Machine-learning estimates, not calculations

ML-r2SCAN gives Al on interstitial sites, q = +1 in In2O3 [Ia-3] (bixbyite) a rate-limiting migration barrier of 1.41 eV.